formula  theory  remark  conduction band lineup (Al₀.₃₁₂₅Ga₀.₆₈₇₅As₀.₈₇₅P₀.₁₂₅ measured from In₀.₆₈₇₅Al₀.₃₁₂₅As₀.₃₁₂₅P₀.₆₈₇₅) [eV]
In0.6875Al0.3125As0.3125P0.6875/Al0.3125Ga0.6875As0.875P0.125 on InP(001)  ML-HSE06 with spin–orbit coupling  this method failed a lab check  0.0